At the ML-r²SCAN+U level, Ni$_2$AlTaO$_6$ (nickel aluminum tantalum oxide) (R3) shows a predicted least direct gap slope with log volume of 0.11 eV.